Surrogate-model predictions for materials that may not exist (not simulated directly):

| crystal | symmetry | case | theory | remark | result |
|---|---|---|---|---|---|
| PtHf2O3 | P-62m | - | ML-r2SCAN, quasi-harmonic to first order | - | average linear CTE at 300 K (r2SCAN) 6.6 10⁻⁶/K |
| Zn3Rh2Ti2 | C2/m | (010)-oriented surface | ML-RPBE | - | adsorption energy of atomic hydrogen at the GGA-RPBE level -0.48 eV |
| magnesium zinc hafnium oxide glass (Zn/(Mg+Zn+Hf) = 0.28, Hf/(Mg+Zn+Hf) = 0.26) | - | - | ML-r2SCAN+rVV10 | a learned potential made the glass | ρ 5.90 g/cm^3 |
| interface between Pd(001) and ZrSiO4(100) | - | - | ML-r2SCAN+rVV10 with HSE06 band edges | - | electron injection barrier 2.55 eV |
| 1L-ZrSe2 on a 1T-TaSe2 electrode | - | - | ML-r2SCAN+rVV10 | - | unrelaxed interfacial cleavage energy 0.27 J/m^2 |
| 1L-HfSe2 on a V(110) electrode | - | - | ML-r2SCAN+rVV10 | - | unrelaxed interfacial cleavage energy 2.11 J/m^2 |
| Ba12AsPd4Rh | Pnnm | - | ML-r2SCAN meta-GGA | - | predicted E_g 0.00 eV |
| Pd7Sc | Fm-3m | - | ML-r2SCAN meta-GGA | - | ρ(300 K) 12.4 μΩ-cm |